{"compound": "monoclinic Tl₄PuSe₄", "space_group": "#12", "method": "ML-r²SCAN+rVV10 shifted to the HSE06 gap", "refractive index n (λ → ∞)": 3.15}
{"compound": "monoclinic TlCaBr₂Cl", "space_group": "#8", "method": "ML-r²SCAN+rVV10 shifted to the HSE06 gap", "refractive index n (λ → ∞)": 1.88}
{"compound": "orthorhombic SrNb₂O₄", "space_group": "#59", "method": "ML-r²SCAN+U shifted to the HSE06 gap", "refractive index n (λ → ∞)": 2.69}
{"compound": "monoclinic ThSe₂Cl₂", "space_group": "#12", "method": "ML-r²SCAN+rVV10 shifted to the HSE06 gap", "refractive index n (λ → ∞)": 2.24}
{"compound": "triclinic Fe₂Ti₂O₇", "space_group": "#2", "method": "ML-r²SCAN+U shifted to the HSE06 gap", "refractive index n (λ → ∞)": 2.29}
{"compound": "monoclinic Eu₄Zn₂Ga₂CuF₂₄", "space_group": "#11", "method": "ML-r²SCAN shifted to the HSE06 gap", "refractive index n (λ → ∞)": 1.497}
{"compound": "monoclinic Y₃AgSb₃Pb₂Br₁₄", "space_group": "#14", "method": "ML-r²SCAN+rVV10 shifted to the HSE06 gap", "refractive index n (λ → ∞)": 2.40}
{"compound": "Cs3CuS2", "space_group": "R-3c", "method": "ML-r²SCAN+rVV10 shifted to the HSE06 gap", "refractive index n (λ → ∞)": 1.89}